Predictions of a model fitted to DFT for real and hypothetical materials.

Sr2CrNbS6 (space group C2/m), S migration by the vacancy mechanism, charge: -2, path: the easiest; ML-HSE06 on a learned potential's paths; activation barrier for hopping: 0.7 eV
Ca₂Cu₂Sn (space group Cmmm), Cu hopping between interstitial positions, path: the easiest; ML-r2SCAN on a learned potential's paths; activation barrier for hopping: 0.2 eV
MgRu₂Sc₃ (space group P4/mmm), Sc vacancy migration, path: the easiest; ML-r2SCAN on a learned potential's paths; activation barrier for hopping: 0.9 eV
Cd3Mn2Te5 (space group I-4m2), Cd migration by the interstitial mechanism, charge: 1, path: the easiest; ML-r2SCAN+rVV10 on a learned potential's paths; activation barrier for hopping: 0.4 eV
NiCr2O4 (space group Imma), O migration by the vacancy mechanism, charge: -2, path: the easiest; ML-HSE06 on a learned potential's paths; activation barrier for hopping: 1.0 eV
C₁₁H₁₂N₄O (space group C2/c), H vacancy migration, ion charge: 2, path: the easiest; ML-r2SCAN on a learned potential's paths; activation barrier for hopping: 0.7 eV
Ta20Si13 (space group C2/c), Ta migration by the vacancy mechanism, path: the easiest; ML-r2SCAN on a learned potential's paths; activation barrier for hopping: 2.7 eV
GaLiS₂ (space group I4̄2d), Li vacancy migration, ion charge: 1, path: the easiest; ML-HSE06 on a learned potential's paths; activation barrier for hopping: 0.7 eV
O₉Sr₄Ta₂ (space group P3̄c1), Sr vacancy migration, ion charge: 2, path: the easiest; ML-r2SCAN on a learned potential's paths; activation barrier for hopping: 0.9 eV
Se₂SrZn (space group Pmn2₁), Zn hopping between interstitial positions, ion charge: 2, path: the easiest; ML-HSE06 on a learned potential's paths; activation barrier for hopping: 0.5 eV
Al₂Ni₇Si₂Tc₉ (space group F222), Tc vacancy migration, path: the easiest; ML-r2SCAN on a learned potential's paths; activation barrier for hopping: 2.2 eV
BaO₈SrTe₃ (space group P23), Te hopping between interstitial positions, ion charge: 2, path: the easiest; ML-HSE06 on a learned potential's paths; activation barrier for hopping: 0.5 eV
C₂CoNd (space group Cmcm), C vacancy migration, path: the easiest; ML-r2SCAN on a learned potential's paths; activation barrier for hopping: 2.4 eV
Sc₄Se₂Tb₃ (space group P1), Se vacancy migration, ion charge: -2, path: the easiest; ML-r2SCAN+rVV10 on a learned potential's paths; activation barrier for hopping: 2.0 eV
Ca5AgCl12 (space group C2/m), Cl migration by the vacancy mechanism, charge: -1, path: the easiest; ML-r2SCAN+rVV10 on a learned potential's paths; activation barrier for hopping: 0.7 eV
CaMg3Hg2O6 (space group P21/c), Mg migration by the vacancy mechanism, charge: 2, path: the easiest; ML-r2SCAN on a learned potential's paths; activation barrier for hopping: 1.5 eV
HgO₆V₂ (space group P1̄), Hg vacancy migration, ion charge: 2, path: the easiest; ML-r2SCAN on a learned potential's paths; activation barrier for hopping: 0.9 eV
ordered GaSb₀.₅As₀.₅ (space group P4̄m2), Ga vacancy migration, ion charge: 3, path: the easiest; ML-r2SCAN+rVV10 on a learned potential's paths; activation barrier for hopping: 1.5 eV
BFe₁₄Ni₁₀YZn₂ (space group Cm), Zn vacancy migration, path: the easiest; ML-r2SCAN on a learned potential's paths; activation barrier for hopping: 1.0 eV
ordered BaZr₀.₅Ti₀.₅O₃ (space group Fm3̄m), O vacancy migration, ion charge: -2, path: the easiest; ML-r2SCAN on a learned potential's paths; activation barrier for hopping: 0.7 eV
Cu₂Li₄S₄Se₅V₂ (space group P1̄), Cu hopping between interstitial positions, ion charge: 3, path: the easiest; ML-HSE06 on a learned potential's paths; activation barrier for hopping: 0.3 eV
CoOs₂Re (space group Pmmn), Os vacancy migration, path: the easiest; ML-r2SCAN on a learned potential's paths; activation barrier for hopping: 2.8 eV
Cu₂MgS₂Se₂Si (space group C2), Cu hopping between interstitial positions, ion charge: 1, path: the easiest; ML-HSE06 on a learned potential's paths; activation barrier for hopping: 0.2 eV
Ca₃NdO₆Rh (space group R3̄c), Ca vacancy migration, ion charge: 2, path: the easiest; ML-HSE06 on a learned potential's paths; activation barrier for hopping: 1.3 eV
ordered Sn₀.₂₅Ge₀.₂₅Si₀.₅ (space group Pna2₁), Ge hopping between interstitial positions, path: the easiest; ML-HSE06 on a learned potential's paths; activation barrier for hopping: 0.4 eV
ordered BiSe₀.₅S₁.₅ (space group Cmc2₁), S hopping between interstitial positions, path: the easiest; ML-HSE06 on a learned potential's paths; activation barrier for hopping: 0.6 eV
CaTiO3 (space group Pnma), Ca migration by the vacancy mechanism, charge: 2, path: the easiest; ML-r2SCAN on a learned potential's paths; activation barrier for hopping: 3.0 eV
Sr2Co3Ru (space group Fmmm), Sr migration by the vacancy mechanism, path: the easiest; ML-r2SCAN on a learned potential's paths; activation barrier for hopping: 0.6 eV
BaO₅Pt₂ (space group P3̄m1), Pt vacancy migration, ion charge: 3, path: the easiest; ML-r2SCAN on a learned potential's paths; activation barrier for hopping: 2.2 eV
ordered Ca₀.₇₅Sr₀.₂₅TiO₃ (space group I4mm), Ca vacancy migration, ion charge: 2, path: the easiest; ML-r2SCAN on a learned potential's paths; activation barrier for hopping: 2.8 eV
ordered ZnS₀.₂₅Se₀.₇₅ (space group P4̄3m), Se hopping between interstitial positions, path: the easiest; ML-r2SCAN+rVV10 on a learned potential's paths; activation barrier for hopping: 0.4 eV
Mg₂Sn (space group Fm3̄m), Sn hopping between interstitial positions, path: the easiest; ML-r2SCAN on a learned potential's paths; activation barrier for hopping: 1.1 eV